formula & symmetry & case & method & remark & result \\
\hline
BaTiO3/PbHf0.5Ti0.5O3 on KTaO3(001) & - & - & an ML model of a dielectric-dependent hybrid+SOC & this method failed a lab check & ΔE$_{c}$ (second layer relative to the first layer) 0.7 eV \\
amorphous Ge59Se28Te13 & - & - & ML-r²SCAN+rVV10 & a learned potential made the glass & gravimetric density 5.1 g/cm^3 \\
PtIrMo & Imm2 & (100)-oriented surface & ML-r2SCAN meta-GGA & - & workfunction 5.2 eV \\
a-Sn–Ba–O (21.3 at.% Sn, 18.1 at.% Ba and 60.6 at.% O) & - & - & ML-r2SCAN meta-GGA & a learned potential made the glass & static relative permittivity 14 \\
Cd$_{3}$Zn$_{2}$BeS$_{6}$ & I-4 & (100)-oriented surface & ML-r2SCAN meta-GGA & - & E$_{surf}$ 0.6 J m-2 \\
Zn (0001) bonded to LiYF$_{4}$ (112) & - & - & ML-r²SCAN+rVV10 with HSE06 band edges & - & Schottky barrier height for electrons 3.8 eV \\
Mg$_{3}$HgTe$_{4}$ & Pmn2$_{1}$ & - & ML-r2SCAN meta-GGA & - & E$_{form}$ -0.8 eV atom⁻¹ \\
CdBeSe2 & I-42d & - & ML-r2SCAN meta-GGA & - & bulk modulus 64 GPa \\
Hf$_{2}$BiLaO$_{7}$ & P3$_{1}$21 & - & ML-r²SCANh & - & optical dielectric constant 4.7 \\
V$_{3}$Ta$_{2}$B$_{6}$ & Cmmm & (010)-oriented surface & ML-r2SCAN meta-GGA & - & E$_{surf}$ 3.7 J m-2 \\
La (001) bonded to LaScO$_{3}$ (100) & - & - & ML-r²SCAN+rVV10 with HSE06 band edges & - & Schottky barrier height for electrons 1.3 eV \\
amorphous TiNiZr alloy (atomic ratio Ti:Ni:Zr = 47:35:18) & - & - & ML-r2SCAN meta-GGA & a learned potential made the glass; the modulus is about 15% above a fully relaxed glass's & Young's modulus 91 GPa \\
InBa$_{2}$B$_{3}$Se$_{12}$ & C2/m & at T = 300 K & ML-r2SCAN meta-GGA & - & κ$_{L}$ (isotopically pure) 0.5 W m⁻¹ K⁻¹ \\
Ba2TiO4 & I4/mmm & - & ML-HSE06 with spin-orbit coupling where it matters, over all directions & - & electron effective mass m* 0.6 mₑ \\
Np$_{6}$Y$_{3}$Rb$_{9}$As$_{2}$S$_{20}$ & P2$_{1}$ & - & ML-r2SCAN meta-GGA & - & optical dielectric constant 5.7 \\
ZnN$_{2}$O$_{6}$ & R3 & (01-15)-oriented surface, from the bulk band edges & ML-HSE06 hybrid DFT & - & IP 9.2 eV \\
amorphous Se83Sr17 oxide & - & - & ML-r2SCAN meta-GGA & a learned potential made the glass & ΔE$_{f}$ -1.7 eV atom⁻¹ \\
Ru$_{2}$YB$_{2}$ & Fddd & (113)-oriented surface & ML-r2SCAN meta-GGA & - & workfunction 4.2 eV \\
Ca$_{2}$SiSb$_{2}$O$_{8}$ & P321 & - & ML-r²SCAN, quasi-harmonic to first order & - & average linear CTE at 300 K (r2SCAN) 9 ppm/°C \\
Sr$_{3}$Ba$_{2}$RbAsO$_{4}$ & Pnma & (001)-oriented surface & ML-RPBE & - & E$_{ads}$(H) from RPBE -0.1 eV \\
Zn$_{7}$MgSe$_{8}$ & F-43m & - & ML-GW (G₀W₀@r²SCAN) & - & predicted bandgap energy 2.9 eV \\
amorphous Si51B25Sb24 oxide & - & - & ML-r²SCAN with HSE06's shift & a learned potential made the glass; this method failed a lab check & predicted Tauc band gap 4.8 eV \\
1L-WSe$_{2}$ on an IrO$_{2}$ (110) electrode & - & - & ML-r²SCAN+rVV10 & - & unrelaxed work of adhesion 0.5 J m-2 \\
BaTe$_{2}$ & I4/mcm & neutral Ba vacancy defect, Ba-rich growth conditions & ML-r2SCAN meta-GGA & - & E$_{f}$ 5.2 eV \\
PtPdSr$_{2}$O$_{6}$ & R-3 & (10-14)-oriented surface & ML-r2SCAN meta-GGA & - & E$_{surf}$ 1.3 J m-2 \\
C$_{13}$H$_{23}$N$_{3}$O$_{3}$ & P1 & - & ML-HSE06 hybrid DFT & - & predicted bandgap energy 6.0 eV \\
amorphous Al53Y25Ca22 oxynitride with 32% N & - & - & ML-r²SCAN with HSE06's shift & a learned potential made the glass; this method failed a lab check & predicted Tauc band gap 4.0 eV \\
Pt(001) on WB(110) (α-MoB structure) & - & - & ML-r²SCAN+rVV10 & this method failed a lab check & ideal work of separation (W$_{sep}$) 4.4 J m-2 \\
Ga$_{3}$InAl$_{3}$Te$_{3}$As$_{7}$ & I-42d & at T = 300 K & ML-r²SCAN+rVV10 & - & κ$_{L}$ (isotopically pure) 7 W m⁻¹ K⁻¹ \\
Cu$_{2}$BaO$_{4}$ & P4mm & neutral Cu vacancy defect, Cu-rich growth conditions & ML-r2SCAN meta-GGA & - & E$_{f}$ 3.2 eV \\
ZnSrBaAs$_{2}$ & Cmc2$_{1}$ & - & ML-r²SCAN+rVV10 & - & predicted bandgap energy 0.7 eV \\
a-ZrO$_{2}$ covered by crystalline Zn$_{3}$AgC$_{4}$, interfacial oxygen 4.5 nm⁻² & - & - & ML-r2SCAN meta-GGA & a learned potential made the glass & unrelaxed W$_{sep}$ 3.1 J m-2 \\